These calculated values have been blurred a little, so none is exact

ferroelectric orthorhombic HfO2, Ta–C defect pair (Ta_Hf–C_O)
functional: approximate HSE06
remark: C_O–Ta_Hf(+7) may not be converged; the host may rearrange around C_O–Ta_Hf(+5)
(7+/5+) transition level above the valence band: 1.52 eV

alpha-Al2O3 (R-3c, #167), Zr–Ga defect pair (Zr_Al–Ga_Al)
functional: approximate HSE06
remark: some electrons of Ga_Al–Zr_Al(-2) may be the host's own
(1−/2−) double acceptor level above the valence band: 7.77 eV

4H-SiC, Si–Cl defect pair (Si_C–Cl_C)
functional: approximate HSE06
(1+/0) donor level above the valence band: 2.74 eV